Surrogate-model predictions

Formula & System & Functional & Remark & Result \\
\hline
baddeleyite-type HfO2 & nearest-neighbor pair of a lanthanum atom occupying a hafnium site and substitutional arsenic on the oxygen sublattice & estimated HSE06 & shallow levels aren't counted & transition level above valence band (+2/+1) 2.31 eV \\
theta-Al2O3 & C-on-Al substitution in the first coordination shell of the Fe-on-Al substitution & surrogate HSE06 & shallow levels aren't counted & thermodynamic +2/+1 level above the valence band 0.67 eV \\